Machine-learning estimates for materials that may not exist (not calculations):

formula & space group & method & resistivity ρ at 300 K [μΩ-cm] \\
\hline
CaWN2 & P2_1/m & ML-DFT-PBEsol & 65 \\
Sc4Ni3Ir & Pmm2 & ML-DFT-r2SCAN & 25.1 \\